## Ca2AuSb (calcium gold antimonide) (space group Fm-3m), Ga substitutional on Sb (Ga_Sb)
ML-HSE06 results
remark: further charges may be stable
transition level above valence band (0/-1): 0.00 eV

## Sr2YSbO6 (space group P21/c), N substitutional on O (N_O)
ML-HSE06 results
remark: further charges may be stable
transition level above valence band (0/-1): 2.48 eV

## C21H19P (space group P1), P-on-H antisite defect (P_H)
ML-r2SCAN with HSE06 band edges results
remark: further charges may be stable
transition level above valence band (0/-1): 3.63 eV

## RbTaO3 (rubidium tantalum oxide) (space group C2/m), vanadium substitutional on Ta
ML-DD-RSH-CAM results
remark: further charges may be stable
transition level above valence band (0/-1): 3.48 eV

## ordered Ba0.5Sr0.5RbTeF (space group P4mm), Li substitutional on Sr (Li_Sr)
ML-r2SCAN with HSE06 band edges results
remark: further charges may be stable
transition level above valence band (0/-1): 0.64 eV

## NaErS2 (space group R-3m), I on S's site
ML-r2SCAN with HSE06 band edges results
remark: further charges may be stable; 4f levels left out
transition level above valence band (0/-1): 3.45 eV

## In3Ga11Cu6Se14S6 (space group P-1), Si on Ga's site
ML-r2SCAN with HSE06 band edges results
remark: further charges may be stable
transition level above valence band (0/-1): 1.60 eV

## SrLa2F8 (strontium lanthanum fluoride) (space group C2/m), F monovacancy (V_F)
ML-DD-RSH-CAM results
remark: further charges may be stable
transition level above valence band (0/-1): 9.34 eV

## CaO2 (calcium oxide) (space group C2/c), N substitutional on O (N_O)
ML-r2SCAN with HSE06 band edges results
remark: further charges may be stable
transition level above valence band (0/-1): 2.94 eV

## GeNbO4 (space group Pc), O monovacancy (V_O)
ML-r2SCAN with HSE06 band edges results
remark: further charges may be stable
transition level above valence band (0/-1): 1.93 eV

## Ba2Y2O5 (barium yttrium oxide) (space group C2/m), Ba-on-Y antisite defect (Ba_Y)
ML-r2SCAN with HSE06 band edges results
remark: further charges may be stable
transition level above valence band (0/-1): 1.28 eV

## Na6CdF8 (sodium cadmium fluoride) (space group P63/mmc), F interstitial (F_i)
ML-DD-RSH-CAM results
remark: further charges may be stable
transition level above valence band (0/-1): 5.12 eV

## BaCu6Ge2S8 (space group Pbcm), N substitutional on S (N_S)
ML-DD-RSH-CAM results
remark: further charges may be stable
transition level above valence band (0/-1): 0.78 eV

## Ga2AlN3 (gallium aluminum nitride) (space group Imm2), B substitutional on N (B_N)
ML-r2SCAN with HSE06 band edges results
remark: further charges may be stable
transition level above valence band (0/-1): 2.23 eV

## YTaO4 (yttrium tantalum oxide) (space group P21/c), Cr substitutional on Ta (Cr_Ta)
ML-r2SCAN with HSE06 band edges results
remark: further charges may be stable
transition level above valence band (0/-1): 1.97 eV

## PbNdMgOsO6 (space group P21), O interstitial (O_i)
ML-r2SCAN with HSE06 band edges results
remark: further charges may be stable; 4f levels left out
transition level above valence band (0/-1): 1.10 eV

## BaAc2Te4 (space group I-42d), Te vacancy
ML-DD-RSH-CAM results
remark: further charges may be stable
transition level above valence band (0/-1): 2.27 eV

## ordered GeTe0.75S0.25 (space group P-1), Te monovacancy (V_Te)
ML-DD-RSH-CAM results
remark: further charges may be stable
transition level above valence band (0/-1): 0.28 eV

## GeAs2Te2Se2 (space group R-3m), Li substitutional on As (Li_As)
ML-HSE06 results
remark: further charges may be stable
transition level above valence band (0/-1): 0.00 eV

## As2Se3 (space group P21/c), C on As's site
ML-r2SCAN+rVV10 with HSE06 band edges results
remark: further charges may be stable
transition level above valence band (0/-1): 0.70 eV

## CaLaAlO4 (calcium lanthanum aluminum oxide) (space group Cmcm), La monovacancy (V_La)
ML-r2SCAN with HSE06 band edges results
remark: further charges may be stable
transition level above valence band (0/-1): 0.73 eV

## RbPb2P5O15 (space group Pc), Pb-on-P antisite defect (Pb_P)
ML-r2SCAN with HSE06 band edges results
remark: further charges may be stable
transition level above valence band (0/-1): 1.67 eV

## YAg3Cl6 (yttrium silver chloride) (space group C2/m), Ag-on-Y antisite defect (Ag_Y)
ML-HSE06 results
remark: further charges may be stable
transition level above valence band (0/-1): 0.72 eV

## YBiTeO6 (space group P-31c), Bi monovacancy (V_Bi)
ML-r2SCAN with HSE06 band edges results
remark: further charges may be stable
transition level above valence band (0/-1): 0.79 eV